Machine-learning estimates, not calculations

* film of tetragonal TaAs(103) on orthorhombic VB(010): ML-estimated r²SCAN+rVV10 ideal work of separation 3.66 J m⁻²
* film of rhombohedral BaNiF6(10-10) on orthorhombic CaSO4(010): ML-estimated r²SCAN+rVV10 ideal work of separation 0.56 J m⁻²
* film of B2 TiTc(110) on wurtzite-derived Zn2PN3(100): ML-estimated r²SCAN+rVV10 (remark: this method failed a lab check: work of separation) ideal work of separation 2.24 J m⁻²
* Pm-3m TmAu(110) on I4/mmm Nd2O2Te(103): ML-estimated r²SCAN+rVV10 (remark: this method failed a lab check: work of separation) ideal work of separation 1.37 J m⁻²
* film of cubic MgAg(100) on hexagonal LaBr3(11-20): ML-estimated r²SCAN+rVV10 (remark: this method failed a lab check: work of separation) ideal work of separation 0.43 J m⁻²
* film of bcc Nb(110) on orthorhombic ThS2(100): ML-estimated r²SCAN+rVV10 (remark: this method failed a lab check: work of separation) ideal work of separation 2.27 J m⁻²
* film of rock-salt LiH(100) on rhombohedral KTbS2(0001): ML-estimated r²SCAN+rVV10 ideal work of separation 0.15 J m⁻²
* film of cubic HoTl(111) on cubic TiC(100): ML-estimated r²SCAN+rVV10 ideal work of separation 2 J m⁻²
* film of D03 Fe3Al(110) on D0a TaNi3(010): ML-estimated r²SCAN+rVV10 ideal work of separation 4.39 J m⁻²
* film of hexagonal SrPd5(10-10) on hexagonal Ti2AlC(0001): ML-estimated r²SCAN+rVV10 ideal work of separation 4.95 J m⁻²
* film of cubic TiIr3(110) on tetragonal SnO(001): ML-estimated r²SCAN+rVV10 (remark: this method failed a lab check: work of separation) ideal work of separation 2.12 J m⁻²
* film of monoclinic TaSe3(001) on zinc-blende BeTe(110): ML-estimated r²SCAN+rVV10 (remark: this method failed a lab check: work of separation) ideal work of separation 0.27 J m⁻²